Rough figures, taken from calculations and perturbed at random

At the approximate HSE06 level, F on O's site next to a vacancy of O in α-Al2O3 in R-3c shows a binding energy of the complex formed via F_O(+1) + v_O(0) → F_O–v_O(+1) of 0.59 eV.

According to approximate HSE06, Ga on Si's site next to O on C's site in 4H-SiC has a charge-neutral pair binding energy of 3.17 eV.